Estimated by a model fitted to DFT

[ML-predicted r2SCAN+rVV10] film of PdTe(10-10) [P6_3/mmc] on TiAl(001) [P4/mmm]: work of separation = 3.21 J/m²